Surrogate-model predictions (not calculations).

Sc21Al7TeO44 (P-1) | ML-r2SCAN+U | bulk elastic modulus 187 GPa
Ba2CaSr9 (No. 123) | ML-r2SCAN meta-GGA | bulk elastic modulus 11.4 GPa
Ge8Li4TiY3 (No. 143) | ML-r2SCAN meta-GGA | bulk elastic modulus 66 GPa
K2Sr2Ga3TeO12 (P-3m1) | ML-r2SCAN+U | bulk elastic modulus 117 GPa